Crystal & Space group & Case & Method & Heat of solution from its element [eV] \\
\hline
Hf & P6/mmm & dilute Ta solute & ML-r2SCAN & 0.69 \\